A fitted model's guesses for real and hypothetical materials (not simulated directly)

In2TeCl in Pmmn by ML-r²SCAN+rVV10 → shear modulus G 12.6 GPa
W in Im-3m, dilute Zr solute by ML-r2SCAN → heat of solution with respect to the pure elemental solute 0.12 eV
La₃W gate on alumina, with 4.5 interfacial O atoms per nm² by ML-r2SCAN (remark: a learned potential made the glass; this method failed a lab check) → EWF 3.11 eV
SrBiS2F in P4/nmm, (001) surface, from the bulk band edges by ML-r²SCAN+rVV10 → VBM depth below vacuum 5.38 eV